Estimated by a model fitted to DFT

ML-estimated r²SCAN+rVV10 gives a Pt₂B(101̄0) [P6₃/mmc]/Ti₃AlC(111) [Pm3̄m] stack an ideal work of separation (W_sep) of 4.99 J/m^2.

ML-estimated r²SCAN+rVV10 gives Pm-3m NdB6(111) on Fm-3m MgO(100) (remark: this method failed a lab check: work of separation) an ideal work of separation (W_sep) of 0.66 J/m^2.

ML-estimated r²SCAN+rVV10 gives a Mg₂V₂O₇(001) [P1̄]/SrMg₂Bi₂(0001) [P3̄m1] stack an ideal work of separation (W_sep) of 0.84 J/m^2.

ML-estimated r²SCAN+rVV10 predicts that a ScSe(100) [Fm3̄m]/Ge(100) [Fd3̄m] stack (remark: this method failed a lab check: work of separation) has an ideal work of separation (W_sep) of 1.67 J/m^2.